formula & space group & case & functional & remark & result \\
\hline
ZrZn/β-Ga$_2$O$_3$(001) Schottky junction & - & - & ML-r2SCAN with HSE06 band edges & this method failed a lab check & barrier height Φ$_{Bn}$ -0.04 eV \\
amorphous Ge$_{0.52}$B$_{0.48}$O$_{0.45}$N$_{0.87}$ & - & - & ML-r2SCAN+rVV10 & a learned potential made the glass & dens. 3.53 g/cc \\
amorphous Mg85B15 oxynitride with 50% N & - & - & ML-DFT-r2SCAN & a learned potential made the glass & static relative permittivity ε$_r$ 10.3 \\
amorphous Ta$_2$O$_5$–Al$_2$O$_3$ (60 mol% Ta$_2$O$_5$, 40 mol% Al$_2$O$_3$) & - & - & ML-r2SCAN+rVV10 & a learned potential made the glass & modulus of elasticity in tension 102 GPa \\
MgCd$_2$Te$_3$ & Cc & Al dopant on a Mg site ($\mathrm{Al_{Mg}}$) & ML-r2SCAN+rVV10 with HSE06 band edges & further charges may be stable & (+/0) CTL above the VBM 2.14 eV \\
AlAs/Al$_{0.875}$Ga$_{0.125}$As$_{0.8125}$P$_{0.1875}$ heterojunction on a (001) GaAs substrate & - & - & ML-HSE06 with spin–orbit coupling & this method failed a lab check & band offset VBM(AlAs) − VBM(Al$_{0.875}$Ga$_{0.125}$As$_{0.8125}$P$_{0.1875}$) 0.00 eV \\
amorphous HfO$_2$–BaO (88 mol% HfO$_2$, 12 mol% BaO) & - & - & ML-r2SCAN+rVV10 & a learned potential made the glass & formation energy -3.70 eV/atom \\
NbCr$_4$Si$_2$(100) surface & P4$_2$/mnm & - & ML-DFT-r2SCAN & - & specific surface energy 2.39 J/m² \\